Machine-learning estimates, not calculations

## Si-I, Te substituting for Si beside Pd in place of one Si atom
ML-estimated HSE06 results
binding energy of the complex formed via Pd_Si(0) + Te_Si(+1) → Pd_Si–Te_Si(+1): 1.34 eV

## wurtzite ZnO, C on O's site next to In on Zn's site
ML-estimated HSE06 results
binding energy (positive if they attract) (between neutral defects): 1.47 eV

## monoclinic ZrO2, complex of boron on the zirconium site and a lithium atom occupying a zirconium site
surrogate HSE06 results
binding energy (positive if they attract) (B_Zr(+1) + Li_Zr(+1) → B_Zr–Li_Zr(+2)): 1.4 eV

## alpha-Al2O3, Hf_Al substitutional defect immediately neighbouring one Mn atom in an interstitial position
ML-HSE06 results
binding energy when E_F lies at mid-gap: 0.01 eV